The ML-estimated volume modulus of Zr$_{0.93}$La$_{0.07}$O$_{1.971}$ (zirconium lanthanum oxide) is 177 GPa.